Machine-learning estimates, not calculations

formula & symmetry & case & functional & remark & result \\
\hline
GaN & - & vacancy-assisted As on N sites (with V_N), q = -1, wurtzite & ML-r2SCAN & - & migration barrier 4.27 eV \\
3C-SiC & - & single Be interstitial next to an extra Co atom between lattice sites & estimated HSE06 & - & binding energy with the Fermi level at the valence band's top -1.46 eV \\
wurtzite AlN & P63mc & nearest-neighbor pair of a N_i interstitial and an extra, interstitial H atom & surrogate HSE06 & shallow levels aren't counted & ε(0/-2) above the valence band maximum 4.27 eV \\
monoclinic HfO2 & - & O interstitial as a nearest neighbour of Fe substituting for Hf & surrogate HSE06 & - & pair binding energy at total charge 0 0.71 eV \\
h-BN & P63/mmc & In in place of one B atom beside an As atom occupying a B site & estimated HSE06 & - & fixed-charge binding energy for As_B(+2) + In_B(0) → As_B–In_B(+2) 0.22 eV \\
HfZrO4 & Pc & In on the Zr sublattice with Ta at a site normally held by Hf as its nearest neighbour, an ordered alloy & ML-estimated HSE06 & shallow levels aren't counted & -2/-4 thermodynamic level (from VBM) 5.24 eV \\
Y3Al5O12 & Ia-3d, #230 & vanadium interstitial migration, garnet, q=+2 & ML-r²SCAN & - & migration barrier 1.14 eV \\
low quartz (SiO2) & - & Ba on Si's site next to interstitial K & ML-estimated HSE06 & - & defect-pair binding energy for Ba_Si(-1) + K_i(+1) → Ba_Si–K_i(0) 2.03 eV \\